an ML model of a dielectric-dependent hybrid+SOC gives Ca0.5Pb0.5HfO3/Ba0.5Pb0.5TiO3 on NdScO3(001) (remark: this method failed a lab check) a valence band offset E_v(Ca0.5Pb0.5HfO3) − E_v(Ba0.5Pb0.5TiO3) of 0.21 eV.
an ML model of a dielectric-dependent hybrid+SOC gives the AgNbO3/Ba0.5Sr0.5Zr0.75Sn0.25O3 heterojunction (substrate: SrTiO3(001)) (remark: this method failed a lab check) a valence band offset E_v(AgNbO3) − E_v(Ba0.5Sr0.5Zr0.75Sn0.25O3) of 1.30 eV.
an ML model of a dielectric-dependent hybrid+SOC predicts that the β-Ga2O3/β-InYO3 heterojunction (substrate: β-Al0.5In0.5GaO3(−201)) (remark: this method failed a lab check) has a valence band offset E_v(β-Ga2O3) − E_v(β-InYO3) of -0.38 eV.
an ML model of a dielectric-dependent hybrid+SOC predicts that the SrHfO3/LaScO3 heterojunction (substrate: PrScO3(001)) (remark: this method failed a lab check) has a valence band offset E_v(SrHfO3) − E_v(LaScO3) of -0.54 eV.
an ML model of a dielectric-dependent hybrid+SOC predicts that the BaZrxTi1−xO3 (x = 0.5)/LaAlxSc1−xO3 (x = 0.5) heterojunction (substrate: BaSnO3(001)) (remark: this method failed a lab check) has a valence band offset E_v(BaZr0.5Ti0.5O3) − E_v(LaAl0.5Sc0.5O3) of -0.02 eV.
an ML model of a dielectric-dependent hybrid+SOC predicts that the AgNbO3/BaxCa1−xZrO3 (x = 0.5) heterojunction (substrate: La0.5Bi0.5InO3(001)) (remark: this method failed a lab check) has a valence band offset E_v(AgNbO3) − E_v(Ba0.5Ca0.5ZrO3) of 1.14 eV.
an ML model of a dielectric-dependent hybrid+SOC predicts that LaScO3/Y0.5Bi0.5Al0.25Sc0.75O3 on YScO3(001) (remark: this method failed a lab check) has a valence band offset E_v(LaScO3) − E_v(Y0.5Bi0.5Al0.25Sc0.75O3) of -0.97 eV.
an ML model of a dielectric-dependent hybrid+SOC gives the LaGaO3/LaxY1−xScO3 (x = 0.5) heterojunction (substrate: K0.5Ag0.5NbO3(001)) (remark: this method failed a lab check) a valence band offset E_v(LaGaO3) − E_v(La0.5Y0.5ScO3) of -0.01 eV.
an ML model of a dielectric-dependent hybrid+SOC gives La0.5Y0.5ScO3/Sr0.5Pb0.5TiO3 on SrTiO3(001) (remark: this method failed a lab check) a valence band offset E_v(La0.5Y0.5ScO3) − E_v(Sr0.5Pb0.5TiO3) of -1.04 eV.
an ML model of a dielectric-dependent hybrid+SOC predicts that the KNbO3/PbSnO3 heterojunction (substrate: Ba0.5Pb0.5Zr0.25Sn0.75O3(001)) (remark: this method failed a lab check) has a valence band offset E_v(KNbO3) − E_v(PbSnO3) of -0.13 eV.
an ML model of a dielectric-dependent hybrid+SOC predicts that β-Al0.5In0.25Ga1.25O3/β-Al0.75Ga1.25O3 on β-Al1.25Ga0.75O3(010) (remark: this method failed a lab check) has a valence band offset E_v(β-Al0.5In0.25Ga1.25O3) − E_v(β-Al0.75Ga1.25O3) of 0.15 eV.
an ML model of a dielectric-dependent hybrid+SOC gives the SrSnxGe1−xO3 (x = 0.75)/LaAlO3 heterojunction (substrate: AgNbO3(001)) (remark: this method failed a lab check) a valence band offset E_v(SrSn0.75Ge0.25O3) − E_v(LaAlO3) of -0.61 eV.
an ML model of a dielectric-dependent hybrid+SOC predicts that the La0.5Bi0.5Al0.75Sc0.25O3/LaScxIn1−xO3 (x = 0.75) heterojunction (substrate: PbTiO3(001)) (remark: this method failed a lab check) has a valence band offset E_v(La0.5Bi0.5Al0.75Sc0.25O3) − E_v(LaSc0.75In0.25O3) of 0.25 eV.
an ML model of a dielectric-dependent hybrid+SOC gives the BaxSr1−xHfO3 (x = 0.5)/BaHfxSn1−xO3 (x = 0.75) heterojunction (substrate: SrSnO3(001)) (remark: this method failed a lab check) a valence band offset E_v(Ba0.5Sr0.5HfO3) − E_v(BaHf0.75Sn0.25O3) of 0.07 eV.
an ML model of a dielectric-dependent hybrid+SOC predicts that the SrTiO3/AgTaO3 heterojunction (substrate: SrTiO3(001)) (remark: this method failed a lab check) has a valence band offset E_v(SrTiO3) − E_v(AgTaO3) of -0.30 eV.
an ML model of a dielectric-dependent hybrid+SOC gives the CaTixGe1−xO3 (x = 0.5)/LaAlxSc1−xO3 (x = 0.75) heterojunction (substrate: CaZrO3(001)) (remark: this method failed a lab check) a valence band offset E_v(CaTi0.5Ge0.5O3) − E_v(LaAl0.75Sc0.25O3) of -0.05 eV.
an ML model of a dielectric-dependent hybrid+SOC gives YLuO3/Ba0.5Pb0.5ZrO3 on YLuO3(001) (remark: this method failed a lab check) a valence band offset E_v(YLuO3) − E_v(Ba0.5Pb0.5ZrO3) of -0.01 eV.
an ML model of a dielectric-dependent hybrid+SOC predicts that the BaxSr1−xHfO3 (x = 0.5)/SrxCa1−xSnO3 (x = 0.5) heterojunction (substrate: Ba0.5Pb0.5HfO3(001)) (remark: this method failed a lab check) has a valence band offset E_v(Ba0.5Sr0.5HfO3) − E_v(Sr0.5Ca0.5SnO3) of 0.16 eV.
an ML model of a dielectric-dependent hybrid+SOC predicts that BiGaO3/KNbO3 on SrTiO3(001) (remark: this method failed a lab check) has a valence band offset E_v(BiGaO3) − E_v(KNbO3) of 0.84 eV.
an ML model of a dielectric-dependent hybrid+SOC gives the AgNbO3/KTaO3 heterojunction (substrate: LaScO3(001)) (remark: this method failed a lab check) a valence band offset E_v(AgNbO3) − E_v(KTaO3) of 0.74 eV.
an ML model of a dielectric-dependent hybrid+SOC gives β-Al0.75In0.5Sc0.75O3/β-Al1.5In0.25Ga0.25O3 on β-Al0.5Ga1.5O3(001) (remark: this method failed a lab check) a valence band offset E_v(β-Al0.75In0.5Sc0.75O3) − E_v(β-Al1.5In0.25Ga0.25O3) of 0.31 eV.
an ML model of a dielectric-dependent hybrid+SOC predicts that the β-AlxIn1−xGaO3 (x = 0.75)/β-Al0.25In0.5Ga1.25O3 heterojunction (substrate: β-Al0.5Ga1.5O3(010)) (remark: this method failed a lab check) has a valence band offset E_v(β-Al0.75In0.25GaO3) − E_v(β-Al0.25In0.5Ga1.25O3) of -0.14 eV.
an ML model of a dielectric-dependent hybrid+SOC predicts that the NaTaO3/KNbO3 heterojunction (substrate: NdGaO3(001)) (remark: this method failed a lab check) has a valence band offset E_v(NaTaO3) − E_v(KNbO3) of -0.35 eV.
an ML model of a dielectric-dependent hybrid+SOC gives LaGaO3/PbSn0.5Ti0.5O3 on Na0.5Ag0.5Ta0.5Nb0.5O3(001) (remark: this method failed a lab check) a valence band offset E_v(LaGaO3) − E_v(PbSn0.5Ti0.5O3) of -0.96 eV.
an ML model of a dielectric-dependent hybrid+SOC predicts that the β-(AlxGa1−x)2O3 (x = 0.375)/β-AlInxGa1−xO3 (x = 0.5) heterojunction (substrate: β-Al0.5In0.25Ga1.25O3(010)) (remark: this method failed a lab check) has a valence band offset E_v(β-Al0.75Ga1.25O3) − E_v(β-AlIn0.5Ga0.5O3) of 0.08 eV.
an ML model of a dielectric-dependent hybrid+SOC gives the LaxBi1−xLuO3 (x = 0.5)/BaSnxGe1−xO3 (x = 0.5) heterojunction (substrate: SrTiO3(001)) (remark: this method failed a lab check) a valence band offset E_v(La0.5Bi0.5LuO3) − E_v(BaSn0.5Ge0.5O3) of 1.53 eV.
an ML model of a dielectric-dependent hybrid+SOC gives the β-(InxGa1−x)2O3 (x = 0.125)/β-(AlxGa1−x)2O3 (x = 0.75) heterojunction (substrate: β-Ga2O3(−201)) (remark: this method failed a lab check) a valence band offset E_v(β-In0.25Ga1.75O3) − E_v(β-Al1.5Ga0.5O3) of 0.50 eV.
an ML model of a dielectric-dependent hybrid+SOC predicts that the SrHfxTi1−xO3 (x = 0.5)/SrxPb1−xTiO3 (x = 0.5) heterojunction (substrate: Sr0.5Pb0.5Hf0.5Sn0.5O3(001)) (remark: this method failed a lab check) has a valence band offset E_v(SrHf0.5Ti0.5O3) − E_v(Sr0.5Pb0.5TiO3) of -1.02 eV.
an ML model of a dielectric-dependent hybrid+SOC predicts that the BaZrxTi1−xO3 (x = 0.75)/SrZrxHf1−xO3 (x = 0.75) heterojunction (substrate: KNbO3(001)) (remark: this method failed a lab check) has a valence band offset E_v(BaZr0.75Ti0.25O3) − E_v(SrZr0.75Hf0.25O3) of 0.28 eV.
an ML model of a dielectric-dependent hybrid+SOC gives PbZr0.25Ti0.75O3/SrSn0.75Ti0.25O3 on SrHfO3(001) (remark: this method failed a lab check) a valence band offset E_v(PbZr0.25Ti0.75O3) − E_v(SrSn0.75Ti0.25O3) of 1.31 eV.
an ML model of a dielectric-dependent hybrid+SOC predicts that the LaGaxSc1−xO3 (x = 0.75)/KTaxSb1−xO3 (x = 0.25) heterojunction (substrate: KTaO3(001)) (remark: this method failed a lab check) has a valence band offset E_v(LaGa0.75Sc0.25O3) − E_v(KTa0.25Sb0.75O3) of 0.47 eV.
an ML model of a dielectric-dependent hybrid+SOC predicts that LaAl0.25Lu0.75O3/KNbO3 on NaNbO3(001) (remark: this method failed a lab check) has a valence band offset E_v(LaAl0.25Lu0.75O3) − E_v(KNbO3) of 0.63 eV.